# Learned estimates of DFT results for possibly hypothetical materials (not first-principles results)

With ML-r2SCAN+rVV10, we obtain for SrLaBi2S6 (No. 14) (at 300 K) an isotopically pure lattice thermal conductivity of 1.05 W/(m K).
With ML-r2SCAN+rVV10, we obtain for CuAlS2(101) grown on CdSiAs2(110) (remark: this method failed a lab check) a work of separation of 0.76 J/m².
With ML-r2SCAN+rVV10, we obtain for CoAl(110) grown on SrHBr(001) (remark: this method failed a lab check) a work of separation of 0.32 J/m².
Calculations on Ba3ZnP3 (Cmce) with ML-r2SCAN+rVV10 yield a predicted band gap of 0.00 eV.
Calculations on SrAm2Fe2O7 (No. 107) with ML-r2SCAN+U yield a predicted band gap of 0.62 eV.
Calculations on the (001) surface of TaRh (No. 129) with ML-r2SCAN meta-GGA yield an adsorption energy of O by r2SCAN of -0.95 eV.
With ML-r2SCAN meta-GGA, we obtain for Tl2AlBr9 (No. 20) a bulk modulus of 8.0 GPa.
With ML-r2SCAN meta-GGA, we obtain for LaRuSn2 (No. 11) (remark: without LO-TO splitting) a top optical phonon of 219 cm-1.
Calculations on Ba2GaSnSe5 (No. 35) with ML-HSE06 hybrid DFT yield a predicted band gap of 0.00 eV.
Calculations on SrTa4O11(11-20) on a CrGeTe3(0001) substrate with ML-r2SCAN+rVV10 with HSE06 band edges yield a valence offset (film less substrate) of -2.28 eV.
Calculations on the InGaAs (In content 81.25%)/In0.6875Al0.0625Ga0.25P heterojunction grown on InSb(001) with ML-HSE06 + SOC (remark: this method failed a lab check) yield an electron barrier from the first layer into the second of 0.39 eV.
Calculations on the (130) surface of Hf3CSb (No. 63) with ML-r2SCAN meta-GGA yield a work function of 3.89 eV.
With ML-r2SCAN meta-GGA, we obtain for the Mg2Y/AlGaN2(000-1) contact an interface energy of -0.39 J/m².
Calculations on amorphous Al2O3–Li2O (73 mol% Al2O3, 27 mol% Li2O) with ML-r2SCAN+rVV10 (remark: a learned potential made the glass) yield a formation energy of -3.06 eV/atom.
Calculations on La5Lu3Zr2Ga10Ir10 (No. 156) with ML-r2SCAN meta-GGA yield a plasma energy in r2SCAN of 2.75 eV.
Calculations on Cu5Si (pentacopper silicide) (No. 8) with ML-r2SCAN meta-GGA yield a plasma energy in r2SCAN of 6.84 eV.
Calculations on Cu2FeSiTe3Se (No. 96) with ML-r2SCAN+rVV10 yield a mean electron mass of 3.0 m_e.
Calculations on Ca8TiSn3Te2S6O8 (No. 11) with ML-HSE06 hybrid DFT yield a predicted band gap of 1.44 eV.
With ML-r2SCAN meta-GGA, we obtain for V15Sn8Mo12 (P6/mmm) a plasma frequency of 1.95 eV.
Calculations on the (10-10) surface of YTi2TaC4 (No. 194) with ML-r2SCAN meta-GGA yield a work function of 3.53 eV.
With ML-r2SCAN, quasi-harmonic to first order, we obtain for Sr2CdSe (No. 63) a mean linear thermal expansion at 300 K by r2SCAN of 18.2 10⁻⁶/K.
With ML-r2SCAN+U, we obtain for the (100) surface of BiFeGe2O7 (P21/c) an ionization energy of 6.65 eV.
Calculations on PrGd3S6 (P21/m) with ML-r2SCAN meta-GGA yield a static permittivity of 16.1.
With ML-r2SCAN meta-GGA, we obtain for amorphous Co73Fe7Zr6B14 (at.%) (remark: a learned potential made the glass; the modulus is about 15% above a fully relaxed glass's) a Young's modulus of 162 GPa.
With ML-r2SCAN meta-GGA, we obtain for Sc2TiO5 (No. 1) a shear modulus of 74 GPa.
With ML-GGA-PBEsol, we obtain for Zn4Cu5 (No. 139) a phonon-limited resistivity at 300 K of 3.81 μΩ cm.
Calculations on Ba4Nb6O19 (No. 197) with ML-r2SCAN, quasi-harmonic to first order yield a mean linear thermal expansion at 300 K by r2SCAN of 9.2 10⁻⁶/K.
With ML-r2SCAN+rVV10, we obtain for Cu2SnTaTe5 (No. 20) a predicted band gap of 0.00 eV.
With ML-r2SCAN meta-GGA, we obtain for the (001) surface of Sr4Hf2SnSe8S (No. 8) (from the bulk band edges) an ionization energy of 4.81 eV.
Calculations on SrMnSc3 (No. 216) with ML-r2SCAN meta-GGA yield a predicted band gap of 0.00 eV.
Calculations on RbCoICl2 (No. 123) with ML-r2SCAN+rVV10 yield a mean electron mass of 9.3 m_e.
With ML-r2SCAN+rVV10, we obtain for amorphous TeO2–SrO–P2O5 (77.3 mol% TeO2, 19.6 mol% SrO, 3.1 mol% P2O5) (remark: a learned potential made the glass) a Young's modulus of 41.3 GPa.